# Learned estimates of DFT results for possibly hypothetical materials (not simulated directly)

ML-r²SCAN run on (In,Sc)Ox-inserted amorphous SiO2/HfO2 (inserted cations: 50% In, 50% Sc) (remark: a learned potential made the glass; this method failed a lab check; the HfO2 is largely crystalline) finished: Vt shift = -0.121 V